compound & theory & remark & conduction band offset of AlAs$_{0.3125}$P$_{0.4375}$Sb$_{0.25}$ with respect to GaAs [eV] \\
\hline
GaAs/AlAs$_{0.3125}$P$_{0.4375}$Sb$_{0.25}$ heterojunction on GaAs(001) & ML-HSE06+SOC & this method failed a lab check & -0.05 \\